Estimated by a model fitted to DFT

PbTi$_{3}$O$_{7}$ (001)/AgCl (100) / ML-r2SCAN+rVV10 / work of separation: 0.6 J/m2
ZrB$_{12}$ (110)/Sr$_{3}$SiO (100) / ML-r2SCAN+rVV10 (remark: this method failed a lab check: work of separation) / work of separation: 2.26 J/m2
LaRh (010)/Mg$_{2}$NF (001) / ML-r2SCAN+rVV10 (remark: this method failed a lab check: work of separation) / work of separation: 1.38 J/m2
WC (10$\bar{1}$0)/Sn (110) / ML-r2SCAN+rVV10 / work of separation: 2.12 J/m2
CoGa (110)/Y$_{2}$BiO$_{2}$ (103) / ML-r2SCAN+rVV10 / work of separation: 1.52 J/m2
Y$_{2}$BiO$_{2}$ (001)/Hf$_{5}$Te$_{4}$ (110) / ML-r2SCAN+rVV10 / work of separation: 1.49 J/m2
YbIn (111)/CaCN$_{2}$ (01$\bar{1}$2) / ML-r2SCAN+rVV10 (remark: this method failed a lab check: work of separation) / work of separation: 0.65 J/m2
Pm-3m SrTl(110) on P213 CoSi(100) / ML-r2SCAN+rVV10 / work of separation: 1.99 J/m2
MgV$_{2}$O$_{6}$ (10$\bar{1}$)/hexagonal MoTe$_{2}$ (0001) / ML-r2SCAN+rVV10 / work of separation: 0.36 J/m2
R-3m RbTbSe2(10-14) on F-43m CdTe(110) / ML-r2SCAN+rVV10 / work of separation: 0.38 J/m2
Pm-3m NbIr3(110) on Pbam Y4C5(010) / ML-r2SCAN+rVV10 / work of separation: 4.22 J/m2
Ag$_{2}$F (01$\bar{1}$1)/MgPd (110) / ML-r2SCAN+rVV10 / work of separation: 2.14 J/m2
trigonal SiO$_{2}$ (10$\bar{1}$0)/Nb$_{2}$O$_{5}$ (001) / ML-r2SCAN+rVV10 / work of separation: 2.1 J/m2
Lu$_{2}$Ti$_{2}$O$_{7}$ (110)/TlBr (110) / ML-r2SCAN+rVV10 / work of separation: 0.47 J/m2
cubic Si(110)/orthorhombic LaCrO3(100) / ML-r2SCAN+rVV10 / work of separation: 2.29 J/m2
TaB$_{2}$ (0001)/DyCl$_{3}$ (001) / ML-r2SCAN+rVV10 (remark: this method failed a lab check: work of separation) / work of separation: 1.08 J/m2
Cr$_{2}$AlC (0001)/Hf$_{3}$Al$_{3}$C$_{5}$ (0001) / ML-r2SCAN+rVV10 / work of separation: 3.76 J/m2
Cr$_{5}$B$_{3}$ (001)/Co$_{2}$FeSi (100) / ML-r2SCAN+rVV10 / work of separation: 6.74 J/m2
In (101)/β-Co (111) / ML-r2SCAN+rVV10 / work of separation: 2.39 J/m2
CdCl$_{2}$ (0001)/Li$_{2}$Te (111) / ML-r2SCAN+rVV10 / work of separation: 0.19 J/m2
AuZn (111)/Ni$_{3}$P (110) / ML-r2SCAN+rVV10 / work of separation: 2.44 J/m2
Ga$_{2}$O$_{3}$ (010) (β-gallia structure)–Pd (111) interface / ML-r2SCAN+rVV10 (remark: this method failed a lab check: a work of adhesion's change between two substrates) / work of separation: 1.82 J/m2
monoclinic MoO$_{2}$ (100)/Sr$_{4}$P$_{2}$O (101) / ML-r2SCAN+rVV10 (remark: this method failed a lab check: work of separation) / work of separation: 1.45 J/m2
W$_{5}$Si$_{3}$ (101)/AlF$_{3}$ (0001) / ML-r2SCAN+rVV10 (remark: this method failed a lab check: work of separation) / work of separation: 0.6 J/m2
YNbO$_{4}$ (010)/TeO$_{3}$ (01$\bar{1}$2) / ML-r2SCAN+rVV10 / work of separation: 0.96 J/m2
BaSO$_{4}$ (100) (baryte type)–Al$_{3}$Sc (111) interface / ML-r2SCAN+rVV10 (remark: this method failed a lab check: a work of adhesion's change between two substrates) / work of separation: 0.69 J/m2
In$_{2}$O$_{3}$ (110) (bixbyite structure)–Ba (110) interface / ML-r2SCAN+rVV10 (remark: this method failed a lab check: a work of adhesion's change between two substrates) / work of separation: 2.45 J/m2
Pb(001) on BaF2(111) (fluorite structure) / ML-r2SCAN+rVV10 (remark: this method failed a lab check: a work of adhesion's change between two substrates) / work of separation: 0.26 J/m2
LiYF$_{4}$ (112) (scheelite type)–Ba (110) interface / ML-r2SCAN+rVV10 (remark: this method failed a lab check: a work of adhesion's change between two substrates) / work of separation: 0.48 J/m2
SiSe$_{2}$ (100)/BiNbO$_{4}$ (010) / ML-r2SCAN+rVV10 / work of separation: 0.18 J/m2
MgAl$_{2}$O$_{4}$ (100)/Cu$_{3}$NbSe$_{4}$ (100) / ML-r2SCAN+rVV10 / work of separation: 0.86 J/m2
NiAl (110)/Hf$_{5}$Al$_{3}$N (10$\bar{1}$0) / ML-r2SCAN+rVV10 / work of separation: 3.26 J/m2